Compound & Theory & Remark & Average coordination number \\
\hline
a-B$_{60}$C$_{29}$N$_{11}$ (2.530 g/cc) & ML-r²SCAN+rVV10 & a learned potential made the glass; the potential biases the coordination & 4.1 \\
Co$_{51}$Nb$_{12}$Si$_{37}$ amorphous alloy & ML-r²SCAN & a learned potential made the glass & 11.9 \\
B$_{10}$Fe$_{66}$P$_{24}$ amorphous alloy & ML-r²SCAN & a learned potential made the glass & 11.3 \\
amorphous Bi25Sb42Te17S16 & ML-r²SCAN+rVV10 & a learned potential made the glass & 3.2 \\
Cu$_{48}$Mg$_{52}$ amorphous alloy & ML-r²SCAN & a learned potential made the glass & 12.2 \\
a-As$_{8}$In$_{14}$Te$_{78}$ & ML-r²SCAN+rVV10 & a learned potential made the glass & 2.7 \\
a-S$_{25}$Ta$_{26}$Te$_{49}$ & ML-r²SCAN+rVV10 & a learned potential made the glass & 4.3 \\
a-Se$_{88}$Te$_{12}$ & ML-r²SCAN+rVV10 & a learned potential made the glass & 2.1 \\
B$_{37}$Co$_{63}$ amorphous alloy & ML-r²SCAN & a learned potential made the glass & 11.7 \\
amorphous P56C34H10 at 1.639 g/cm³ & ML-r²SCAN+rVV10 & a learned potential made the glass; the potential biases the coordination & 3.7 \\
a-Si–C–N–H (49 at.% Si, 7 at.% C, 16 at.% N and 28 at.% H, 2.229 g/cc) & ML-r²SCAN+rVV10 & a learned potential made the glass; the potential biases the coordination & 3.8 \\
B$_{24}$Fe$_{65}$Sn$_{11}$ amorphous alloy & ML-r²SCAN & a learned potential made the glass & 11.5 \\
a-As$_{11}$S$_{51}$Si$_{38}$ & ML-r²SCAN+rVV10 & a learned potential made the glass & 2.9 \\
a-Si–C–H (29 at.% Si, 43 at.% C and 28 at.% H, 2.321 g/cc) & ML-r²SCAN+rVV10 & a learned potential made the glass; the potential biases the coordination & 3.9 \\
a-B$_{10}$N$_{47}$W$_{30}$Zn$_{13}$ & ML-r²SCAN & a learned potential made the glass & 6.8 \\
a-Ba$_{20}$C$_{57}$H$_{23}$ (2.395 g/cc) & ML-r²SCAN+rVV10 & a learned potential made the glass; the potential biases the coordination & 4.7 \\